Neural-network predictions for materials that may not exist (not simulated directly).

ML-DFT (r2SCAN) run on MgAl2O4 (#11), (201) face finished: ionization potential = 6.17 eV
ML-DFT (r2SCAN) run on Pt12ZnGe3 (#123) finished: predicted energy band gap = 0.00 eV